Estimates for ideal, clean interfaces

## BeO(112̄0) [P6₃mc] covered by Nb₂B₃(010) [Cmcm]
estimated r²SCAN+rVV10 results
remark: this method failed a lab check: work of separation
work of separation: 1.91 J/m²

## Ir₂Si(001) [Pnma] covered by TiB₂(0001) [P6/mmm]
estimated r²SCAN+rVV10 results
work of separation: 5.75 J/m²